Crystal & Space group & Theory & Bulk modulus B_0 [GPa] \\
\hline
Cr2Si3Ru & I4mm, tetragonal & ML-r²SCAN+rVV10 & 231 \\